Machine-learning estimates, not calculations

formula & space group & system & functional & remark & result \\
\hline
rutile SnO2 & - & substitutional C on the Sn sublattice next to an extra, interstitial Mn atom & ML-predicted HSE06 & - & Fermi-level-dependent binding energy at the conduction band's bottom 2.08 eV \\
wurtzite AlN & - & Hf on the Al sublattice adjacent to the Na-on-Al substitution & ML-predicted HSE06 & - & energy lowering upon pairing, Hf_Al(+1) + Na_Al(-2) → Hf_Al–Na_Al(-1) 1.23 eV \\
bixbyite Sc2O3 & - & Ag substituting for Sc next to Cl replacing an O atom & ML-estimated HSE06 & - & charge-conserving binding energy for Ag_Sc(+1) + Cl_O(+2) → Ag_Sc–Cl_O(+3) 1.07 eV \\
zinc-blende ZnTe & - & Al_Zn-Sc_Zn pair & estimated HSE06 & shallow levels aren't counted & transition level above valence band (+2/0) 1.67 eV \\
cuprite Cu2O & - & nearest-neighbor pair of Ti in place of one Cu atom and B replacing a Cu atom & ML-estimated HSE06 & - & binding energy (Fermi level at the conduction band's bottom) 0.27 eV \\
GaN & P63mc & Zr migration by the interstitial mechanism, wurtzite, charge +3 & ML-predicted r2SCAN & - & rate-limiting migration barrier 1.64 eV \\
wurtzite BeO & - & Nb substituting for Be paired with an extra, interstitial Co atom & estimated HSE06 & shallow levels aren't counted & +5/+4 transition level relative to the CBM (downward) 7.97 eV \\
InGaZnO4 & P2/m & Mg on In's site next to Sc on In's site, an ordered alloy & ML-predicted HSE06 & - & binding energy (positive if they attract) (between neutral defects) 0.1 eV \\
anatase TiO2 & - & nearest-neighbor pair of Sc replacing a Ti atom and substitutional Ge on the Ti sublattice & estimated HSE06 & shallow levels aren't counted & E(+1/0) − E_VBM 0.8 eV \\
β-Ga2O3 & - & In in place of one Ga atom paired with Te on the O site & estimated HSE06 & - & reaction energy gain for In_Ga(0) + Te_O(+4) → In_Ga–Te_O(+4) 0.01 eV \\
zinc-blende GaSb & - & F_Sb-F_i complex & ML-estimated HSE06 & - & binding energy with pair and constituents neutral 1.55 eV \\
diamond & - & one F atom in an interstitial position adjacent to Ge on the C sublattice & ML-predicted HSE06 & - & energy lowering upon pairing, Ge_C(0) + F_i(-1) → Ge_C–F_i(-1) -0.27 eV \\
AlAs & - & N on interstitial sites carrying total charge +1, zinc-blende & ML-estimated r2SCAN & - & migration enthalpy 1.71 eV \\
alpha-quartz SiO2 & P3221 & vacancy on the silicon site beside rhenium replacing a silicon atom & ML-HSE06 & - & binding energy when E_F lies at the valence band's top 0.87 eV \\
monoclinic HfO2 & - & K on Hf's site next to interstitial O & ML-predicted HSE06 & - & binding energy (positive if they attract) (Fermi level at the conduction band's bottom) -0.35 eV \\
bulk 2H-MoS2 & - & interstitial H atom as a nearest neighbour of a single Na interstitial & ML-HSE06 & - & energy gain upon H_i(-1) + Na_i(+1) → H_i–Na_i(0) 0.83 eV \\